Estimated by a model fitted to DFT

I-42d AgGaTe2(110) covered by Fm-3m Ni(100) | ML-predicted r2SCAN+rVV10 (remark: this method failed a lab check: work of separation) | work of interfacial separation 2 J/m2